Estimated by a model fitted to DFT

| crystal | functional | remark | work of separation [J/m2] |
|---|---|---|---|
| HfSi(210) [Pnma] on a Nb₃Sn(100) [Pm-3n] substrate | ML-predicted r²SCAN+rVV10 | - | 3.73 |
| Sr(111)/AlF₃(11−20) (rhombohedral trifluoride structure) stack | ML-predicted r²SCAN+rVV10 | this method failed a lab check: a work of adhesion's change between two substrates | 0.64 |
| Au(111)/NaTaO₃(120) (orthorhombic perovskite structure) stack | ML-predicted r²SCAN+rVV10 | this method failed a lab check: a work of adhesion's change between two substrates | 0.54 |
| TiAl(101)/ZnTiO₃(10−14) (ilmenite structure) stack | ML-predicted r²SCAN+rVV10 | this method failed a lab check: a work of adhesion's change between two substrates | 2.15 |
| CoAl(110) [Pm-3m] on a V₅Si₃(110) [I4/mcm] substrate | ML-predicted r²SCAN+rVV10 | - | 4.4 |
| SrHg(100) [Pm-3m] on a CsAu(110) [Pm-3m] substrate | ML-predicted r²SCAN+rVV10 | this method failed a lab check: work of separation | 0.88 |
| P2/c InNbO4(010) on Fmmm Cs2P3(001) | ML-predicted r²SCAN+rVV10 | - | 0.32 |
| ZrMo₂(100) [Fd-3m] on an YSi₂(101) [I4₁/amd] substrate | ML-predicted r²SCAN+rVV10 | - | 3.79 |
| LaSb(100) [Fm-3m] on a TaB(111) [Cmcm] substrate | ML-predicted r²SCAN+rVV10 | - | 2.12 |
| YGe(010) [Cmcm] on a LiF(100) [Fm-3m] substrate | ML-predicted r²SCAN+rVV10 | this method failed a lab check: work of separation | 0.55 |
| Nb₂GaC(0001) [P6₃/mmc] on a HgPo(110) [Fm-3m] substrate | ML-predicted r²SCAN+rVV10 | - | 2.95 |
| V₂AlC(0001) [P6₃/mmc] on a HfTe₅(010) [Cmcm] substrate | ML-predicted r²SCAN+rVV10 | - | 1.99 |
| Pm-3m ScRh3(111) on P63/mmc Ti2GaC(0001) | ML-predicted r²SCAN+rVV10 | - | 5.02 |
| Ba₂BiSbO₆(01-12) [R-3] on a ZnIn₂Te₄(100) [I-4] substrate | ML-predicted r²SCAN+rVV10 | - | 0.45 |
| YB₄(100) [P4/mbm] on a Bi₂Se₃(0001) [R-3m] substrate | ML-predicted r²SCAN+rVV10 | this method failed a lab check: work of separation | 1.78 |
| Ru₂B₃(10-12) [P6₃/mmc] on a MoSe₂(0001) [P6₃/mmc] substrate | ML-predicted r²SCAN+rVV10 | this method failed a lab check: work of separation | 0.93 |
| Cr₂O₃(01-12) [R-3c] on a CaSb₂O₆(10-12) [P-31m] substrate | ML-predicted r²SCAN+rVV10 | - | 1.72 |
| P63/mmc Tm(0001) on F-43m ZnTe(100) | ML-predicted r²SCAN+rVV10 | this method failed a lab check: work of separation | 2.02 |
| I4/mmm Gd2BiO2(103) on P-3m1 Ag2BaS2(0001) | ML-predicted r²SCAN+rVV10 | this method failed a lab check: work of separation | 0.84 |
| Pd₃B(010) [Pnma] on a Hf₃AlN(001) [Cmcm] substrate | ML-predicted r²SCAN+rVV10 | - | 3.93 |
| Ag₂GeO₃(001) [P2₁2₁2₁] on a SnSe(100) [Pnma] substrate | ML-predicted r²SCAN+rVV10 | - | 1.12 |
| Pd₇Se₂(001) [P2₁/c] on a NaErS₂(10-14) [R-3m] substrate | ML-predicted r²SCAN+rVV10 | this method failed a lab check: work of separation | 1.15 |
| YScO₃(001) [Pnma] on a Sr₂Nb₂O₇(010) [Cmc2₁] substrate | ML-predicted r²SCAN+rVV10 | - | 1.42 |
| Nb₃Au(111) [Pm-3n] on a BaF₂(111) [Fm-3m] substrate | ML-predicted r²SCAN+rVV10 | this method failed a lab check: work of separation | 1.44 |
| ZnS(110) [F-43m] on an YTaO₄(010) [P2/c] substrate | ML-predicted r²SCAN+rVV10 | - | 0.57 |
| Ca₂Ga₂O₅(010) [Ima2] on a Sr₂B₂O₅(101) [P2₁/c] substrate | ML-predicted r²SCAN+rVV10 | - | 1.03 |
| TiAl(101)/GeO₂(0001) (quartz structure) stack | ML-predicted r²SCAN+rVV10 | this method failed a lab check: a work of adhesion's change between two substrates | 1.34 |
| Fm-3m Pd(100) on Im-3m Fe(111) | ML-predicted r²SCAN+rVV10 | - | 3.94 |
| AlP(110) [F-43m] on a BaO(100) [Fm-3m] substrate | ML-predicted r²SCAN+rVV10 | - | 0.55 |
| MnPt(110) [P4/mmm] on a Cu₃Au(110) [Pm-3m] substrate | ML-predicted r²SCAN+rVV10 | - | 3.09 |
| LaNi₂(100) [Fd-3m] on a Nb₃B₄(001) [Immm] substrate | ML-predicted r²SCAN+rVV10 | - | 3.54 |
| V₃B₂(100) [P4/mbm] on a BaNb₄O₆(001) [P4/mmm] substrate | ML-predicted r²SCAN+rVV10 | - | 2.96 |